- hexagonal AlIn₂FeCoO₇ (space group P6₃mc, hexagonal): ML-HSE06 electronic permittivity 4.1
- triclinic TePt₂O₆ (space group P1̄, triclinic): ML-HSE06 electronic permittivity 6.6
- rhombohedral LaSc₃B₄O₁₂ (space group R32, rhombohedral): ML-r2SCAN+U and HSE06 electronic permittivity 3.3
- triclinic MnBiSr₂S₅ (space group P1̄, triclinic): ML-r2SCAN electronic permittivity 7.9